Surrogate-model predictions for real and hypothetical materials (not calculations)

| Compound | Symmetry | Case | Theory | Remark | Result |
|---|---|---|---|---|---|
| tetragonal MgSr₂N₂ | I4/mmm, no. 139 | temperature: 300 | ML-r2SCAN meta-GGA | - | mean lattice thermal conductivity with one isotope of each element at 300 K by the Boltzmann equation in r2SCAN 7 W/(m K) |
| NbO₂ bilayer | - | - | ML-r2SCAN+rVV10 | this method failed a lab check | work of separation 0.41 J/m² |
| I4/mcm Co2B(211) on I-42d CuAlTe2(001) | - | - | ML-r2SCAN+rVV10 | this method failed a lab check | work of separation 1.9 J/m² |
| NbMnCo2 | Fm-3m | (111) surface | ML-r2SCAN meta-GGA | - | surface energy 2.8 J/m² |